Estimates from a network trained on simulations for possibly hypothetical materials

a-Si<sub>13</sub>As<sub>31</sub>Se<sub>34</sub>S<sub>22</sub> (at.%) / ML-hybrid DFT (HSE06) (remark: a learned potential made the glass) / predicted bandgap without tail states: 2.56 eV